At the ML-HSE06+SOC level, Ga$_{0.5}$In$_{0.5}$As/Ga$_{0.875}$Al$_{0.125}$Sb, pseudomorphic on Al$_{0.625}$Ga$_{0.375}$Sb(001) (remark: this method failed a lab check) shows an electron barrier from In$_{0.5}$Ga$_{0.5}$As into Al$_{0.125}$Ga$_{0.875}$Sb of 0.88 eV.

According to ML-HSE06+SOC, In$_{0.1875}$Al$_{0.625}$Ga$_{0.1875}$As/In$_{0.6875}$Ga$_{0.3125}$P$_{0.875}$Sb$_{0.125}$, pseudomorphic on InP(001) (remark: this method failed a lab check) has an electron barrier from In$_{0.1875}$Al$_{0.625}$Ga$_{0.1875}$As into In$_{0.6875}$Ga$_{0.3125}$P$_{0.875}$Sb$_{0.125}$ of -0.42 eV.

According to ML-HSE06+SOC, AlP$_{0.5625}$As$_{0.4375}$/Al$_{0.0625}$Ga$_{0.9375}$As$_{0.9375}$Sb$_{0.0625}$, pseudomorphic on GaAs(001) (remark: this method failed a lab check) has an electron barrier from AlAs$_{0.4375}$P$_{0.5625}$ into Al$_{0.0625}$Ga$_{0.9375}$As$_{0.9375}$Sb$_{0.0625}$ of 0.18 eV.

According to ML-HSE06+SOC, Ge/Al$_{0.5}$In$_{0.5}$As, pseudomorphic on Si$_{0.25}$Ge$_{0.75}$(001) (remark: this method failed a lab check) has an electron barrier from Ge into In$_{0.5}$Al$_{0.5}$As of 0.05 eV.

At the ML-HSE06+SOC level, In0.3125Ga0.6875As0.5P0.5/GaAs0.625Sb0.375 on GaP0.9375Sb0.0625(001) (remark: this method failed a lab check) shows an electron barrier from In$_{0.3125}$Ga$_{0.6875}$As$_{0.5}$P$_{0.5}$ into GaAs$_{0.625}$Sb$_{0.375}$ of -0.03 eV.

At the ML-HSE06+SOC level, Ga$_{0.5625}$In$_{0.4375}$As/In$_{0.75}$Ga$_{0.25}$As$_{0.125}$P$_{0.875}$, pseudomorphic on In$_{0.375}$Ga$_{0.625}$As(001) (remark: this method failed a lab check) shows an electron barrier from In$_{0.4375}$Ga$_{0.5625}$As into In$_{0.75}$Ga$_{0.25}$As$_{0.125}$P$_{0.875}$ of 0.27 eV.

According to ML-HSE06+SOC, Ga$_{0.375}$Al$_{0.625}$N/In$_{0.125}$Al$_{0.5625}$Ga$_{0.3125}$N, pseudomorphic on GaN(0001) (remark: this method failed a lab check) has an electron barrier from Al$_{0.625}$Ga$_{0.375}$N into In$_{0.125}$Al$_{0.5625}$Ga$_{0.3125}$N of -0.51 eV.

At the ML-HSE06+SOC level, GaP$_{0.25}$As$_{0.75}$/AlP$_{0.25}$As$_{0.75}$, pseudomorphic on GaAs(110) (remark: this method failed a lab check) shows an electron barrier from GaAs$_{0.75}$P$_{0.25}$ into AlAs$_{0.75}$P$_{0.25}$ of -0.07 eV.

At the ML-HSE06+SOC level, Si0.0625Ge0.90625Sn0.03125/Si0.75Ge0.25 on Ge(110) (remark: this method failed a lab check) shows an electron barrier from Si$_{0.0625}$Ge$_{0.90625}$Sn$_{0.03125}$ into Si$_{0.75}$Ge$_{0.25}$ of -0.28 eV.

According to ML-HSE06+SOC, Al$_{0.25}$In$_{0.75}$As/GaSb$_{0.8125}$As$_{0.1875}$, pseudomorphic on GaAs(110) (remark: this method failed a lab check) has an electron barrier from In$_{0.75}$Al$_{0.25}$As into GaAs$_{0.1875}$Sb$_{0.8125}$ of 0.30 eV.

According to ML-HSE06+SOC, Al$_{0.0625}$Ga$_{0.9375}$As$_{0.5625}$Sb$_{0.4375}$/Al$_{0.9375}$In$_{0.0625}$As, pseudomorphic on Ge(110) (remark: this method failed a lab check) has an electron barrier from Al$_{0.0625}$Ga$_{0.9375}$As$_{0.5625}$Sb$_{0.4375}$ into In$_{0.0625}$Al$_{0.9375}$As of -0.03 eV.

According to ML-HSE06+SOC, In0.25Ga0.75As0.75Sb0.25/Al0.5625Ga0.4375As on In0.5Al0.5As0.3125P0.6875(110) (remark: this method failed a lab check) has an electron barrier from In$_{0.25}$Ga$_{0.75}$As$_{0.75}$Sb$_{0.25}$ into Al$_{0.5625}$Ga$_{0.4375}$As of 0.49 eV.

At the ML-HSE06+SOC level, MgSe/Hg0.0625Zn0.9375Te on GaSb(001) (remark: this method failed a lab check) shows an electron barrier from MgSe into Hg$_{0.0625}$Zn$_{0.9375}$Te of 0.12 eV.

At the ML-HSE06+SOC level, AlAs0.875Sb0.125/Al0.8125Ga0.1875As0.6875Sb0.3125 on GaAs(110) (remark: this method failed a lab check) shows an electron barrier from AlAs$_{0.875}$Sb$_{0.125}$ into Al$_{0.8125}$Ga$_{0.1875}$As$_{0.6875}$Sb$_{0.3125}$ of 0.03 eV.

At the ML-HSE06+SOC level, Ga$_{0.6875}$In$_{0.3125}$N/Ga$_{0.5}$Al$_{0.5}$N, pseudomorphic on Al$_{0.8125}$Ga$_{0.1875}$N(0001) (remark: this method failed a lab check) shows an electron barrier from In$_{0.3125}$Ga$_{0.6875}$N into Al$_{0.5}$Ga$_{0.5}$N of 1.48 eV.

At the ML-HSE06+SOC level, AlAs0.8125Sb0.1875/InAs0.1875P0.8125 on InP(110) (remark: this method failed a lab check) shows an electron barrier from AlAs$_{0.8125}$Sb$_{0.1875}$ into InAs$_{0.1875}$P$_{0.8125}$ of -0.57 eV.

At the ML-HSE06+SOC level, InAs/Ga$_{0.8125}$In$_{0.1875}$Sb, pseudomorphic on InP(001) (remark: this method failed a lab check) shows an electron barrier from InAs into In$_{0.1875}$Ga$_{0.8125}$Sb of 0.91 eV.

At the ML-HSE06+SOC level, Zn0.4375Cd0.5625Se/Cd0.3125Mg0.6875S on InP(001) (remark: this method failed a lab check) shows an electron barrier from Zn$_{0.4375}$Cd$_{0.5625}$Se into Cd$_{0.3125}$Mg$_{0.6875}$S of 0.67 eV.

According to ML-HSE06+SOC, Al$_{0.75}$Ga$_{0.25}$As$_{0.5625}$Sb$_{0.4375}$/AlSb$_{0.5625}$As$_{0.4375}$, pseudomorphic on GaAs(001) (remark: this method failed a lab check) has an electron barrier from Al$_{0.75}$Ga$_{0.25}$As$_{0.5625}$Sb$_{0.4375}$ into AlAs$_{0.4375}$Sb$_{0.5625}$ of -0.16 eV.

At the ML-HSE06+SOC level, Ge$_{0.9375}$Si$_{0.0625}$/ZnTe$_{0.4375}$Se$_{0.5625}$, pseudomorphic on GaAs(001) (remark: this method failed a lab check) shows an electron barrier from Si$_{0.0625}$Ge$_{0.9375}$ into ZnSe$_{0.5625}$Te$_{0.4375}$ of 0.32 eV.

At the ML-HSE06+SOC level, In0.4375Ga0.5625As/GaAs0.6875P0.3125 on GaAs(001) (remark: this method failed a lab check) shows an electron barrier from In$_{0.4375}$Ga$_{0.5625}$As into GaAs$_{0.6875}$P$_{0.3125}$ of 0.51 eV.

At the ML-HSE06+SOC level, In$_{0.1875}$Al$_{0.1875}$Ga$_{0.625}$N/Ga$_{0.8125}$In$_{0.1875}$N, pseudomorphic on ZnO(0001) (remark: this method failed a lab check) shows an electron barrier from In$_{0.1875}$Al$_{0.1875}$Ga$_{0.625}$N into In$_{0.1875}$Ga$_{0.8125}$N of -0.23 eV.

At the ML-HSE06+SOC level, In$_{0.9375}$Ga$_{0.0625}$As$_{0.5625}$Sb$_{0.4375}$/GaSb$_{0.9375}$As$_{0.0625}$, pseudomorphic on GaSb(110) (remark: this method failed a lab check) shows an electron barrier from In$_{0.9375}$Ga$_{0.0625}$As$_{0.5625}$Sb$_{0.4375}$ into GaAs$_{0.0625}$Sb$_{0.9375}$ of 0.49 eV.

At the ML-HSE06+SOC level, Ga$_{0.75}$Al$_{0.25}$N/ZnO, pseudomorphic on Al$_{0.1875}$Ga$_{0.8125}$N(10$\bar{1}$0) (remark: this method failed a lab check) shows an electron barrier from Al$_{0.25}$Ga$_{0.75}$N into ZnO of -0.63 eV.

At the ML-HSE06+SOC level, Ga$_{0.6875}$In$_{0.3125}$As/In$_{0.875}$Ga$_{0.125}$As$_{0.3125}$P$_{0.6875}$, pseudomorphic on InP(001) (remark: this method failed a lab check) shows an electron barrier from In$_{0.3125}$Ga$_{0.6875}$As into In$_{0.875}$Ga$_{0.125}$As$_{0.3125}$P$_{0.6875}$ of 0.15 eV.

According to ML-HSE06+SOC, AlSb$_{0.6875}$As$_{0.3125}$/Ga$_{0.875}$Al$_{0.125}$Sb, pseudomorphic on In$_{0.49}$Ga$_{0.51}$As(001) (remark: this method failed a lab check) has an electron barrier from AlAs$_{0.3125}$Sb$_{0.6875}$ into Al$_{0.125}$Ga$_{0.875}$Sb of 0.09 eV.

At the ML-HSE06+SOC level, ZnS0.1875Se0.8125/Al0.0625Ga0.9375As on AlSb(110) (remark: this method failed a lab check) shows an electron barrier from ZnS$_{0.1875}$Se$_{0.8125}$ into Al$_{0.0625}$Ga$_{0.9375}$As of -0.33 eV.

According to ML-HSE06+SOC, GaP0.1875Sb0.8125/InAs0.4375P0.5625 on Al0.25Ga0.75As(001) (remark: this method failed a lab check) has an electron barrier from GaP$_{0.1875}$Sb$_{0.8125}$ into InAs$_{0.4375}$P$_{0.5625}$ of -0.51 eV.

At the ML-HSE06+SOC level, Ge$_{0.6875}$Si$_{0.3125}$/Ga$_{0.5}$In$_{0.5}$As, pseudomorphic on Si$_{0.5}$Ge$_{0.5}$(001) (remark: this method failed a lab check) shows an electron barrier from Si$_{0.3125}$Ge$_{0.6875}$ into In$_{0.5}$Ga$_{0.5}$As of -0.31 eV.

At the ML-HSE06+SOC level, In0.125Al0.5625Ga0.3125As/In0.875Ga0.125P on Zn0.125Cd0.875Se(001) (remark: this method failed a lab check) shows an electron barrier from In$_{0.125}$Al$_{0.5625}$Ga$_{0.3125}$As into In$_{0.875}$Ga$_{0.125}$P of -0.34 eV.

At the ML-HSE06+SOC level, Si0.59375Ge0.40625/Si0.34375Ge0.5625Sn0.09375 on Si0.5Ge0.5(001) (remark: this method failed a lab check) shows an electron barrier from Si$_{0.59375}$Ge$_{0.40625}$ into Si$_{0.34375}$Ge$_{0.5625}$Sn$_{0.09375}$ of 0.14 eV.

At the ML-HSE06+SOC level, Cd$_{0.5625}$Mg$_{0.4375}$Se$_{0.6875}$Te$_{0.3125}$/ZnTe, pseudomorphic on InSb(001) (remark: this method failed a lab check) shows an electron barrier from Cd$_{0.5625}$Mg$_{0.4375}$Se$_{0.6875}$Te$_{0.3125}$ into ZnTe of 0.53 eV.